Crystal & Symmetry & Functional & Highest longitudinal phonon frequency at gamma [cm-1] \\
\hline
CsClO4 & Pnma & ML-r2SCAN & 1191 \\
orthorhombic NbRbSe₂ & Pna2₁ & ML-r2SCAN & 308 \\
triclinic MnSb₂P₂IrO₁₀ & P1̄ & ML-r2SCAN & 1132 \\
tetragonal ScPSe₄ & I4₁/acd & ML-r2SCAN & 467 \\